Properties predicted by machine learning for real and hypothetical materials:

With ML-r²SCAN with HSE06 band edges, we obtain for a Mg₂La contact on Si(110), with Pt segregation (remark: this method failed a lab check) a ΦBn of 0.54 eV.
With ML-r²SCAN+rVV10, we obtain for a neutral Cu vacancy (V_Cu) in PdCu₂Ta₆ (Imma, #74) (at the Cu-rich extreme) a ΔEf of 2.01 eV.
Calculations on a dilute Mo solute in Pt (P63/mmc) with ML-DFT (r2SCAN) yield a ΔH_sol (elemental solute reference) of -1.70 eV.
With ML-hybrid DFT (HSE06), we obtain for glassy Si₀.₇₁Ta₀.₂₁Al₀.₀₈O₁.₇₁₄N₀.₂₃₄ (remark: a learned potential made the glass) an estimated gap with tail states of 3.96 eV.